NiPdS2 [Pmna] | ML-HSE06 | estimated Eg 1.19 eV
ZrAlOF5 [P21/c] | ML-HSE06 | estimated Eg 7.06 eV
CoBrCl2 [P1] | an ML model of an optimally tuned hybrid | estimated Eg 1.97 eV
Rb2PbW3O12 [R-3m] | ML-DD-r2SCANH with spin-orbit coupling | estimated Eg 4.10 eV